ML estimates for real and hypothetical materials (not simulated directly)

ML-r²SCAN+D3 gives amorphous Ge22Sb10Si10Se43S15 (remark: a learned potential made the glass) an energy of formation per atom of -0.26 eV/atom.
an ML model of a dielectric-dependent hybrid + SOC gives the BiScO3–Pb0.5Ba0.5SnO3 heterointerface, strained to AgNbO3 (001) (remark: this method failed a lab check) a valence band offset (BiScO3 relative to Ba0.5Pb0.5SnO3) of 0.81 eV.
ML-r²SCAN+rVV10 predicts that amorphous Si68Mg17Y11B4 oxide (remark: a learned potential made the glass) has a modulus of elasticity of 76 GPa.
ML-DFT (r2SCAN) predicts that HfRuCoSn [F-43m] has a predicted band-gap energy of 0.00 eV.
ML-r²SCAN+rVV10 predicts that the (10-17) face of SnIn2Se4 [R3m] has a surface energy of 0.37 J m-2.
ML-r²SCAN+rVV10 with HSE06 band edges gives Fm-3m CeO2(110) on R-3m Sb2Te3(0001) a valence band offset (CeO2 relative to Sb2Te3) of -1.66 eV.
ML-r²SCAN and r²SCAN+rVV10 gives Sn(PF6)F [P1] a static dielectric constant κ of 15.0.
ML-DFT (r2SCAN) predicts that silicon tungsten oxynitride glass (W/(Si+W) = 0.36, N/(N+O) = 0.32) (remark: a learned potential made the glass) has a DC dielectric constant of 8.0.
ML-HSE06+D3 gives Mg4CdS5 [I4/m] a predicted band-gap energy of 2.80 eV.
ML-r²SCAN with HSE06's shift gives In0.11Te0.77S0.12 glass (remark: a learned potential made the glass; this method failed a lab check) a predicted optical band gap E_g from the Tauc plot of 0.59 eV.
ML-r²SCAN+rVV10 with HSE06 band edges predicts that an O_Sb center in Al6Ga4Sb5As5 [P-1] (at the chemical potential limit most favorable to the defect) (remark: further charges may be stable) has an E_form (E_F at midgap) of 2.94 eV.
ML-r²SCAN+rVV10 gives silicon-nitrogen-hydrogen glass (55 at.% Si, 13 at.% N and 32 at.% H, 2.168 g/cm3) (remark: a learned potential made the glass) a ΔE_form of -0.07 eV/atom.